Neither calculated nor measured, every value below is a machine-learned model's estimate of what the named method would find. Some random noise has been added.

Entry for Re occupying one Ge site as a nearest neighbour of the Ru interstitial in SiGe (F-43m): ML-estimated HSE06 pair stabilization energy (energy saved by combining two neutral defects into a neutral complex) = 2.1 eV.
Going by ML-estimated HSE06, the pair binding energy (energy of the isolated neutral defects minus that of the neutral pair) for substitutional Be on the Si site directly beside one Sc atom in place of a host Si atom in Si (Fd-3m) should be 1.9 eV.
ML-estimated HSE06 | Sb substituting for Al as a nearest neighbour of an interstitial Au atom in zinc-blende AlAs | complex binding energy (sum of the two neutral formation energies minus that of the neutral pair) | 1.41 eV
For reference, the ML-estimated HSE06 neutral-pair binding energy (positive when the pair is more stable than its separate neutral parts) for the nearest-neighbour configuration of the N-on-O substitution and one vanadium atom in an interstitial position in La2O3 (P-3m1) is 4.4 eV.
Evaluating the binding energy (separated minus paired, all defects neutral) for a pair of adjacent defects in Ge comprising the C_Ge substitutional defect and Na occupying one Ge site with ML-estimated HSE06 gives 1.3 eV.
The ML-estimated HSE06 neutral-pair binding energy for the first-neighbour pair formed by a single Li interstitial and interstitial Na in SiGe, ordered as zinc blende (the real alloy is random) is about 0.6 eV.
ML-estimated r2SCAN predicts the dopant segregation energy (positive if the dopant prefers the semiconductor interior to every interface site) for the Au_i defect at an interface site in the BaGe6/Si(110) stack (remark: an idealized interface) to be about -3.12 eV.
This section concerns one N atom in place of a host P atom immediately neighbouring S occupying one P site in zinc-blende InP, whose pair binding energy (energy of the isolated neutral defects minus that of the neutral pair) in ML-estimated HSE06 is 0.65 eV.
What does ML-estimated HSE06 give for the association energy (energy released on pairing, with all species neutral) of the Ti-on-B substitution and an extra Fe atom between lattice sites in adjacent positions in the bulk hexagonal BN lattice? 1.84 eV.
At the ML-estimated r2SCAN+rVV10 level, the relaxed work of adhesion for the Bi(0001)/polar orthorhombic hafnia-type HfO2(110) interface after the addition of F at a dose of 1.2e15 cm^-2 (remark: this method failed a lab check: a work of adhesion's change between two substrates) is 1.6 J/m2.
